Surrogate-model predictions

tetragonal ZrO2, mobile interstitial Ag in the +1 charge state | ML-estimated r2SCAN | migration enthalpy: 1.67 eV
hexagonal La2O3, diffusing P interstitials in the +1 charge state | estimated r2SCAN | hopping barrier for long-range diffusion: 1.2 eV
diamond, C-site Fe with an adjacent C vacancy carrying total charge -1 | estimated HSE06 | migration barrier: 7.22 eV
BeO in P63mc, interstitial C atoms carrying total charge +4, wurtzite | ML-predicted HSE06 | migration enthalpy: 2.65 eV
AlAs in F-43m, Sn(i) in the +2 charge state, zinc-blende | estimated r2SCAN | migration barrier: 1.46 eV
GaP, N interstitial with charge 0, zinc-blende | ML-r2SCAN | energy barrier for diffusion (excluding formation): 1.33 eV
zinc-blende ZnTe, In atom at an interstitial site [+3] | ML-predicted r2SCAN | diffusion barrier: 1.18 eV
AlN in P63mc, migration of interstitial Sb, wurtzite, charge +5 | ML-predicted HSE06 | energy barrier for diffusion (excluding formation): 3.16 eV
zinc-blende ZnSe, Ru(i) in charge state +2 | ML-r2SCAN | activation energy for migration: 1.01 eV
HfO2 in Pca21, interstitial Fe atoms in charge state 0, polar orthorhombic | ML-r2SCAN | energy barrier for diffusion (excluding formation): 1.55 eV
BN in F-43m, vacancy-mediated Li diffusion, zinc-blende, on B's site, paired with a vacancy of B, charge -5 | ML-predicted r2SCAN | energy barrier for diffusion (excluding formation): 3.11 eV
YF3, interstitial W atom [+6], orthorhombic | ML-HSE06 | migration barrier: 2.56 eV
Ga2O3 in C2/m, -3 state of Ga-site Ni with an adjacent Ga vacancy, β-phase | ML-r2SCAN | migration barrier: 1.86 eV
4H-SiC, Zr on C moving with a neighbouring V_C [0] | ML-predicted r2SCAN | migration barrier: 5 eV
InGaZnO4 in P2/m, Sr migration by the interstitial mechanism, ordered crystalline, charge +2 | ML-r2SCAN | migration barrier: 1.29 eV
GeO2 in P42/mnm, vacancy-mediated nitrogen diffusion, rutile, on O's site, paired with a vacancy of O, charge -1 | surrogate r2SCAN | diffusion barrier: 3.67 eV
Si in Fd-3m, Sb migration by the vacancy mechanism, diamond-cubic, on Si's site, paired with a vacancy of Si, charge -2 | surrogate HSE06 | migration barrier: 1.32 eV
SnO2 in P42/mnm, migration of interstitial tungsten, rutile, charge +1 | estimated HSE06 | rate-limiting migration barrier: 1.23 eV
platinum, vacancy-mediated vanadium diffusion on the Pt sublattice | ML-estimated r2SCAN | migration barrier: 1.21 eV
LaAlO3 in R-3c, +2 state of interstitially diffusing Au, rhombohedral | ML-predicted r2SCAN | migration barrier: 1.94 eV
GaAs in F-43m, Nb(i)^+2, zinc-blende | ML-r2SCAN | diffusion barrier: 1.84 eV
SiGe in F-43m, interstitial Cr diffusion, ordered zinc-blende, charge +2 | ML-predicted HSE06 | migration barrier: 0.81 eV
WSe2 in P63/mmc, Zr migration by the interstitial mechanism, bulk 2H, charge +4 | ML-r2SCAN | diffusion barrier: 1.66 eV
MgO in Fm-3m, interstitial Be diffusion, rock-salt, charge 0 | estimated r2SCAN | hopping barrier for long-range diffusion: 1.65 eV
SiO2, mobile interstitial Cd [+2], α-quartz | estimated r2SCAN | migration barrier: 0.18 eV
ZnO in P63mc, diffusing C interstitials in the 0 charge state, wurtzite | surrogate HSE06 | hopping barrier for long-range diffusion: 1.72 eV
CdTe in F-43m, Ti interstitial in charge state 0, zinc-blende | ML-HSE06 | migration barrier: 0.93 eV
ZnS, interstitial Mo in charge state 0, zinc-blende | ML-estimated r2SCAN | migration barrier: 1.04 eV
anatase TiO2, F_O bound to a nearest-neighbour O vacancy [+3] | ML-estimated r2SCAN | rate-limiting migration barrier: 1.27 eV
hafnon, HfSiO4, vacancy-mediated I_O (V_O partner) carrying total charge +1 | ML-estimated r2SCAN | migration barrier: 4.21 eV
Cu2O in Pn-3m, +4 state of interstitially diffusing Hf, cuprite | surrogate r2SCAN | long-range migration barrier: 1.07 eV
fluorite CaF2, As_int [+1] | ML-estimated r2SCAN | energy barrier for diffusion (excluding formation): 1.16 eV